Estimates, from a fitted model

For each compound: ML-estimated formation enthalpy [eV/atom]; ML-estimated bulk modulus B [GPa]; ML-estimated Debye θ [K]
NRb3 | 0.08 10.1 103
Cs3BrCl2 | -2.24 17.5 161
Pr3CBr5 | -1.85 31.3 181
NiNaN | -0.14 61 378
Na5CN2SO4F | -1.59 34.8 365
SnFeK2Se4 | -0.86 21.9 174
PtEr | -1.20 123 210
MnCeO3 | -2.99 138 429
DySb5 | -0.42 48.7 199
AgTa | 0.16 164 266
MnCuS2 | -0.63 71 267
ZnBaC2O6 | -2.12 68 363
GaBrO | -1.71 28.9 230
In2Al3La9CaO22 | -3.46 130 411
Zn4MnO5 | -1.85 133 398
Ba2PF | -2.29 37.0 222